# A fitted model's guesses (not simulated directly)

AgRhF4 (space group Cmcm)
functional: ML-DFT-r2SCAN
estimated direct band gap deformation potential ∂E$_g$,dir/∂ln V: -0.10 eV